Learned estimates of DFT results for possibly hypothetical materials

With ML-HSE06 with spin–orbit coupling, we obtain for the GaSb/CdxMg1−xSe (x = 0.8125) heterojunction, pseudomorphic on InP(001) (remark: this method failed a lab check) a conduction-band edge of Cd0.8125Mg0.1875Se above that of GaSb of -0.74 eV.
Calculations on the GaAs1−xSbx (x = 0.8125)/Al0.5Ga0.5As0.3125Sb0.6875 heterojunction, pseudomorphic on In0.5Al0.5As(001) with ML-HSE06 with spin–orbit coupling (remark: this method failed a lab check) yield a conduction-band edge of Al0.5Ga0.5As0.3125Sb0.6875 above that of GaAs0.1875Sb0.8125 of 0.28 eV.
Calculations on the InxGa1−xAs (x = 0.6875)/In0.0625Ga0.9375As0.0625Sb0.9375 heterojunction, pseudomorphic on GaSb(001) with ML-HSE06 with spin–orbit coupling (remark: this method failed a lab check) yield a conduction-band edge of In0.0625Ga0.9375As0.0625Sb0.9375 above that of In0.6875Ga0.3125As of 0.74 eV.
With ML-HSE06 with spin–orbit coupling, we obtain for the ZnS1−xTex (x = 0.8125)/Zn0.75Mg0.25S0.5Se0.5 heterojunction, pseudomorphic on InP(001) (remark: this method failed a lab check) a conduction-band edge of Zn0.75Mg0.25S0.5Se0.5 above that of ZnS0.1875Te0.8125 of -0.38 eV.
With ML-HSE06 with spin–orbit coupling, we obtain for In0.1875Al0.8125As0.5625P0.4375/AlAs on GaAs(001) (remark: this method failed a lab check) a conduction-band edge of AlAs above that of In0.1875Al0.8125As0.5625P0.4375 of 0.04 eV.
With ML-HSE06 with spin–orbit coupling, we obtain for the AlxGa1−xAs (x = 0.625)/InxGa1−xSb (x = 0.1875) heterojunction, pseudomorphic on GaAs(110) (remark: this method failed a lab check) a conduction-band edge of In0.1875Ga0.8125Sb above that of Al0.625Ga0.375As of -0.38 eV.
Calculations on the In0.75Ga0.25As0.75Sb0.25/Ga0.5625Al0.4375As0.8125P0.1875 heterojunction, pseudomorphic on InAs(110) with ML-HSE06 with spin–orbit coupling (remark: this method failed a lab check) yield a conduction-band edge of Ga0.5625Al0.4375As0.8125P0.1875 above that of In0.75Ga0.25As0.75Sb0.25 of 0.34 eV.
With ML-HSE06 with spin–orbit coupling, we obtain for the ZnSe/GaP1−xSbx (x = 0.1875) heterojunction, pseudomorphic on Ge(110) (remark: this method failed a lab check) a conduction-band edge of GaP0.8125Sb0.1875 above that of ZnSe of 0.18 eV.
Calculations on Al0.3125Ga0.6875N/In0.1875Al0.5Ga0.3125N on AlN(0001) with ML-HSE06 with spin–orbit coupling (remark: this method failed a lab check) yield a conduction-band edge of In0.1875Al0.5Ga0.3125N above that of Al0.3125Ga0.6875N of -0.45 eV.
Calculations on the AlAs1−xSbx (x = 0.5625)/GaAs1−xSbx (x = 0.6875) heterojunction, pseudomorphic on InP(001) with ML-HSE06 with spin–orbit coupling (remark: this method failed a lab check) yield a conduction-band edge of GaAs0.3125Sb0.6875 above that of AlAs0.4375Sb0.5625 of -0.26 eV.
With ML-HSE06 with spin–orbit coupling, we obtain for the InxGa1−xP (x = 0.5)/Al0.125Ga0.875As0.5P0.5 heterojunction, pseudomorphic on GaAs(001) (remark: this method failed a lab check) a conduction-band edge of Al0.125Ga0.875As0.5P0.5 above that of In0.5Ga0.5P of 0.09 eV.
Calculations on the InAs1−xPx (x = 0.3125)/InxGa1−xAs (x = 0.875) heterojunction, pseudomorphic on InAs(001) with ML-HSE06 with spin–orbit coupling (remark: this method failed a lab check) yield a conduction-band edge of In0.875Ga0.125As above that of InAs0.6875P0.3125 of -0.15 eV.
With ML-HSE06 with spin–orbit coupling, we obtain for the Si0.59375Ge0.28125Sn0.125/Si1−xSnx (x = 0.125) heterojunction, pseudomorphic on Si0.125Ge0.875(001) (remark: this method failed a lab check) a conduction-band edge of Si0.875Sn0.125 above that of Si0.59375Ge0.28125Sn0.125 of -0.23 eV.
With ML-HSE06 with spin–orbit coupling, we obtain for the InxGa1−xSb (x = 0.125)/InxGa1−xP (x = 0.75) heterojunction, pseudomorphic on In0.375Al0.625As(001) (remark: this method failed a lab check) a conduction-band edge of In0.75Ga0.25P above that of In0.125Ga0.875Sb of -0.32 eV.
With ML-HSE06 with spin–orbit coupling, we obtain for the In0.5Al0.125Ga0.375As/AlAs heterojunction, pseudomorphic on GaAs(110) (remark: this method failed a lab check) a conduction-band edge of AlAs above that of In0.5Al0.125Ga0.375As of 0.30 eV.
Calculations on the InxGa1−xP (x = 0.4375)/In0.4375Al0.5625As0.4375P0.5625 heterojunction, pseudomorphic on In0.1875Al0.0625Ga0.75As(001) with ML-HSE06 with spin–orbit coupling (remark: this method failed a lab check) yield a conduction-band edge of In0.4375Al0.5625As0.4375P0.5625 above that of In0.4375Ga0.5625P of 0.11 eV.